## Ca₃V₂Si₃O₁₂ (space group Ia-3d, no. 230), (110) surface plane
ML-DFT-r2SCAN results
ionization potential: 3.91 eV

## LaCo₃Pt₂ (space group P6/mmm, no. 191)
ML-DFT-HSE06 results
predicted band gap: 0.00 eV

## amorphous In79Mg13Sn8 oxide
ML-DFT-r2SCAN results
remark: a learned potential made the glass
static dielectric constant: 15.4

## Sr₈Co₄NiSb (space group I-4m2, no. 119), (107) surface plane
ML-DFT-r2SCAN results
surface energy: 0.52 J/m²

## Sr₂TaCrPd₄ (space group Pmma, no. 51), neutral chromium vacancy (V_{Cr}), Cr-rich
ML-DFT-r2SCAN results
formation energy: 0.64 eV

## film of orthorhombic Pt₂Ge₃(100) on tetragonal PbTiO₃(100)
ML-r2SCAN+rVV10 results
remark: this method failed a lab check
work of separation: 1.32 J/m²

## Ca₄Nb₆In₅Ge₁₁ (space group Pnma, no. 62), (101) surface plane
ML-DFT-r2SCAN results
work function: 3.92 eV

## Ti3SiC2 on InAs(110)
ML-DFT-r2SCAN results
interface energy: -0.73 J/m²

## Mn₆SnPt₂I₂₂ (space group C2/m, no. 12)
ML-r2SCAN+U+rVV10 results
hole mass: 2.28 m_e

## Zn₂(PO₄)₃ (space group P2₁/c, no. 14)
ML-r2SCAN+U results
hole mass: 8.7 m_e

## Ga2TeS4 (space group I4/m), interstitial F, in the growth that favours it most
ML-r2SCAN+rVV10 with HSE06 band edges results
remark: further charges may be stable
formation energy with Fermi level in mid gap: 0.86 eV

## Ba₂SiSe₄ (space group P2₁/m, no. 11), hydrogen at an interstitial site (Hᵢ), in the growth that favours it most
ML-r2SCAN+rVV10 with HSE06 band edges results
remark: further charges may be stable
formation energy with Fermi level in mid gap: 1.78 eV

## Mg₂YLa₃O₈ (space group P4/mmm, no. 123)
ML-DFT-HSE06 results
electronic permittivity: 4.04

## Gd₂Zr₂O₇ pyrochlore
ML-DFT-r2SCAN results
formation energy: -3.75 eV per atom

## InTlO3 (space group P63/mmc)
ML-DD-RSH-CAM with spin-orbit coupling results
predicted band gap: 2.22 eV

## Cu₈ScRh₇F₄₀ (space group P-1, no. 2)
ML-DFT-HSE06 results
predicted band gap: 2.43 eV

## Co₆ZnGa₅ (space group Cmmm, no. 65)
ML-DFT-r2SCAN results
plasma frequency: 3.97 eV

## melt-quenched amorphous Al-B-O-N (cation ratio Al:B = 69:31, N/(N+O) = 0.06)
ML-r2SCAN with HSE06's shift results
remark: a learned potential made the glass; this method failed a lab check
predicted Tauc gap: 5.96 eV

## V₃Ge in contact with Si(111), with P segregation
ML-DFT-r2SCAN results
interface energy: 0.27 J/m²

## Rb₃BeTl₃Br₈ (space group Pnma, no. 62)
ML-r2SCAN+rVV10 results
formation energy: -1.41 eV per atom

## ScAcSb₂Te₂ (space group P4mm, no. 99)
ML-r2SCAN+rVV10 results
predicted band gap: 0.00 eV

## film of cubic CaSe(100) on trigonal SiO₂(10-10)
ML-r2SCAN+rVV10 results
remark: this method failed a lab check
work of separation: 1.50 J/m²

## PtZn3 (space group Pm-3m)
ML-DFT-r2SCAN results
mean linear thermal expansion at 300 K: 16.4 ppm/K

## amorphous Al53Ni47 oxide
ML-r2SCAN+rVV10 results
remark: a learned potential made the glass
Young's modulus: 134 GPa